# Properties predicted by machine learning for possibly hypothetical materials (not first-principles results)

Crystal  Space group  Method  Heat of formation [eV atom⁻¹]
tetragonal CdSrSi₂Sb₄  I-42m, no. 121  ML-HSE06  -0.14